Surrogate-model predictions

crystal; theory; remark; result
cubic PtSn2(111) grown on cubic ZrB12(111); ML-estimated r2SCAN+rVV10; -; interface separation energy 1.8 J/m^2
cubic Ge(110) grown on cubic Mg3NF3(100); ML-estimated r2SCAN+rVV10; -; interface separation energy 0.6 J/m^2
trigonal CaZn2P2(0001) grown on trigonal Pd3P2S8(0001); ML-estimated r2SCAN+rVV10; -; interface separation energy 0.2 J/m^2
film of Ce(111) on V2C(111); ML-estimated r2SCAN+rVV10; this method has passed no lab check, and failed one on pairs that react; work of interfacial separation per unit area 3.3 J/m^2
orthorhombic Ni2Ge(100) grown on cubic LuRh2(100); ML-estimated r2SCAN+rVV10; -; interface separation energy 3.4 J/m^2
tetragonal ZnCN2(110) grown on ilmenite-type CaSnO3(01-12); ML-estimated r2SCAN+rVV10; -; interface separation energy 0.8 J/m^2
cubic ScSe(100) grown on trigonal AgScSe2(10-12); ML-estimated r2SCAN+rVV10; this method failed a lab check: work of separation; interface separation energy 0.9 J/m^2
palmierite-type Ba3P2O8(0001) grown on rhombohedral La4Ti3O12(0001); ML-estimated r2SCAN+rVV10; -; interface separation energy 1.4 J/m^2
R-3m PtTe(0001) on P-31m SrSb2O6(11-20); ML-estimated r2SCAN+rVV10; this method failed a lab check: work of separation; interface separation energy 0.4 J/m^2
P63/mcm Hf5Si3(10-10) on F-43m GaP(100); ML-estimated r2SCAN+rVV10; this method failed a lab check: work of separation; interface separation energy 3.2 J/m^2
tetragonal Ti5Se4(110) grown on cubic LaMg(110); ML-estimated r2SCAN+rVV10; -; interface separation energy 1.6 J/m^2
tetragonal Mo3B2(100) grown on β-Mo2N(001); ML-estimated r2SCAN+rVV10; -; interface separation energy 5.1 J/m^2
cubic LaRu2(111) grown on orthorhombic KO(111); ML-estimated r2SCAN+rVV10; this method failed a lab check: work of separation; interface separation energy 1.5 J/m^2
tetragonal Nb3Si2(110) grown on hexagonal ZrNi3(10-10); ML-estimated r2SCAN+rVV10; -; interface separation energy 4.7 J/m^2
bcc V(110) grown on cubic In2O3(110); ML-estimated r2SCAN+rVV10; this method failed a lab check: work of separation; interface separation energy 3.9 J/m^2
rock-salt HoS(100) grown on α-Pt2Si(112); ML-estimated r2SCAN+rVV10; -; interface separation energy 2.1 J/m^2
cubic MgPd(111) grown on hcp Lu(0001); ML-estimated r2SCAN+rVV10; -; interface separation energy 3.4 J/m^2
WC-type ZrTe(10-10) grown on hexagonal SrAgP(10-10); ML-estimated r2SCAN+rVV10; this method failed a lab check: work of separation; interface separation energy 0.6 J/m^2
cubic ScAl3(100) grown on tetragonal Ni2B(101); ML-estimated r2SCAN+rVV10; -; interface separation energy 4.1 J/m^2
zircon-type NbBO4(110) grown on rhombohedral RbLuS2(10-14); ML-estimated r2SCAN+rVV10; -; interface separation energy 0.4 J/m^2
Fd-3m LaMg2(100) on Pm-3m TmIn3(100); ML-estimated r2SCAN+rVV10; -; interface separation energy 2.1 J/m^2
cubic SrHg(100) grown on D022 NbGa3(112); ML-estimated r2SCAN+rVV10; -; interface separation energy 1.8 J/m^2
P6/mmm VB2(10-11) on P6/mmm NbB2(10-11); ML-estimated r2SCAN+rVV10; -; interface separation energy 2.6 J/m^2
R-3m Bi(0001) on C2/c YNbO4(010); ML-estimated r2SCAN+rVV10; this method failed a lab check: work of separation; interface separation energy 0.3 J/m^2